Estimates for ideal, clean interfaces

ML-estimated r2SCAN+rVV10 run on Tl (0001) (P63/mmc) with a Lu (0001) (P63/mmc) overlayer finished: work per unit area to separate the interface into two free surfaces = 2.19 J/m2
ML-estimated r2SCAN+rVV10 run on PtTe2 (0001) (P-3m1) with a W (111) (Pm-3n) overlayer finished: work per unit area to separate the interface into two free surfaces = 2.86 J/m2
ML-estimated r2SCAN+rVV10 run on LaOF (001) (P4/nmm) with an YSe (100) (Fm-3m) overlayer (remark: this method failed a lab check: work of separation) finished: work per unit area to separate the interface into two free surfaces = 1.43 J/m2
ML-estimated r2SCAN+rVV10 run on Cu2MgSiS4 (010) (Pmn21) with a La2BiO2 (101) (I4/mmm) overlayer (remark: this method failed a lab check: work of separation) finished: work per unit area to separate the interface into two free surfaces = 0.71 J/m2
ML-estimated r2SCAN+rVV10 run on P63/mmc RhTe(10-11) on Cmcm La3TaO7(001) (remark: this method failed a lab check: work of separation) finished: work per unit area to separate the interface into two free surfaces = 1.2 J/m2
ML-estimated r2SCAN+rVV10 run on Cd(0001) on GeO2(101) (rutile structure) (remark: this method failed a lab check: a work of adhesion's change between two substrates) finished: reversible work per unit area to separate the interface into two free surfaces = 0.8 J/m2
ML-estimated r2SCAN+rVV10 run on La (001)/tungsten carbide-structured TaN (10−10) interface (remark: this method has passed no lab check, and failed one on pairs that react) finished: reversible work per unit area to separate the interface into two free surfaces = 2.6 J/m2
ML-estimated r2SCAN+rVV10 run on NbAs (001) (I41md) with a TiN (100) (Fm-3m) overlayer finished: work per unit area to separate the interface into two free surfaces = 2.86 J/m2
ML-estimated r2SCAN+rVV10 run on P63/mmc Dy(0001) on I41/amd YSi2(103) finished: work per unit area to separate the interface into two free surfaces = 2.43 J/m2
ML-estimated r2SCAN+rVV10 run on Zr (10-11) (P63/mmc) with an In (110) (I4/mmm) overlayer finished: work per unit area to separate the interface into two free surfaces = 2.72 J/m2
ML-estimated r2SCAN+rVV10 run on TiRu (111) (Pm-3m) with a Ni3Si (111) (Pm-3m) overlayer finished: work per unit area to separate the interface into two free surfaces = 4.27 J/m2
ML-estimated r2SCAN+rVV10 run on Fm-3m Cu(111) on P213 FeSi(110) (remark: this method failed a lab check: work of separation) finished: work per unit area to separate the interface into two free surfaces = 3.26 J/m2
ML-estimated r2SCAN+rVV10 run on PtSb (10-11) (P63/mmc) with a PdSb2 (100) (Pa-3) overlayer finished: work per unit area to separate the interface into two free surfaces = 1.63 J/m2
ML-estimated r2SCAN+rVV10 run on As2Te3 (001) (C2/m) with a Pd7Se2 (001) (P21/c) overlayer (remark: this method failed a lab check: work of separation) finished: work per unit area to separate the interface into two free surfaces = 1.54 J/m2
ML-estimated r2SCAN+rVV10 run on Li (110) (Im-3m) with a DyH2 (110) (Fm-3m) overlayer finished: work per unit area to separate the interface into two free surfaces = 1.07 J/m2
ML-estimated r2SCAN+rVV10 run on Fm-3m NbN(100) on Pnma TiSi(001) finished: work per unit area to separate the interface into two free surfaces = 2.36 J/m2
ML-estimated r2SCAN+rVV10 run on KHoS2 (10-14) (R-3m) with a TiW (111) (Fd-3m) [bcc (111)] overlayer (remark: this method failed a lab check: work of separation) finished: work per unit area to separate the interface into two free surfaces = 1.81 J/m2
ML-estimated r2SCAN+rVV10 run on Nb3Si (110) (P42/n) with a Ti3AlN (110) (Pm-3m) overlayer finished: work per unit area to separate the interface into two free surfaces = 4.33 J/m2
ML-estimated r2SCAN+rVV10 run on P63/mmc Mo2GaC(10-10) on Fm-3m AcH2(110) finished: work per unit area to separate the interface into two free surfaces = 1.51 J/m2
ML-estimated r2SCAN+rVV10 run on Pr2O2Te (101) (I4/mmm) with a Co (110) (Fm-3m) overlayer (remark: this method failed a lab check: work of separation) finished: work per unit area to separate the interface into two free surfaces = 1.53 J/m2
ML-estimated r2SCAN+rVV10 run on Pm-3m Cu3Au(100) on Pm-3m YZn(110) finished: work per unit area to separate the interface into two free surfaces = 3.05 J/m2
ML-estimated r2SCAN+rVV10 run on P4/nmm PbClF(001) on P42/mnm ZnF2(110) finished: work per unit area to separate the interface into two free surfaces = 0.37 J/m2
ML-estimated r2SCAN+rVV10 run on PbI2 (0001) (P63mc) with a PtSi (100) (Pnma) overlayer (remark: this method failed a lab check: work of separation) finished: work per unit area to separate the interface into two free surfaces = 0.3 J/m2
ML-estimated r2SCAN+rVV10 run on Mg (0001)/MoSi-terminated Mo3Si (001) interface (remark: this method has passed no lab check, and failed one on pairs that react) finished: reversible work per unit area to separate the interface into two free surfaces = 2.2 J/m2